Values estimated by a neural network for materials that may not exist (not simulated directly).

1. triclinic Ag2CaV2O7 (P-1): ML-HSE06 electronic dielectric constant 4.02
2. orthorhombic Al2GeSe4 (Cccm): ML-HSE06 electronic dielectric constant 8.6
3. monoclinic NaEuP4O12 (P21/c): ML-r²SCAN ε∞ (r2SCAN) 2.74
4. Bi4As4O11S (P-1): ML-r²SCAN ε∞ (r2SCAN) 5.44
5. BaPtO3 (R-3): ML-HSE06 electronic dielectric constant 4.68
6. manganese(II) titanate-II: ML-HSE06 electronic dielectric constant 5.32
7. Cu2CdO4 (I41/a): ML-PBEsol+U, on the structure from r²SCAN+U electronic dielectric constant 11.7
8. triclinic Hf3Ta4Ti8SiO34 (P1): ML-PBEsol electronic dielectric constant 5.89
9. monoclinic Na2CaPaF8 (Pc): ML-HSE06 electronic dielectric constant 2.18
10. monoclinic Cs4ZrGeSe6 (P21/c): ML-HSE06 electronic dielectric constant 4.17
11. cubic CeGeO3 (Pm-3m): ML-r²SCAN ε∞ (r2SCAN) 10.1
12. trigonal SrZnNiF6 (P-31c): ML-HSE06 electronic dielectric constant 2.12
13. orthorhombic HfMgTi2Ga2Si2O14 (Imma): ML-HSE06 electronic dielectric constant 3.94
14. orthorhombic rubidium aluminate (Pbcn): ML-r²SCAN ε∞ (r2SCAN) 2.66
15. monoclinic Sr2SiTe2Se2 (C2/m): ML-HSE06 electronic dielectric constant 5.91
16. triclinic BaSrGa2Se5 (P-1): ML-r²SCAN ε∞ (r2SCAN) 5.57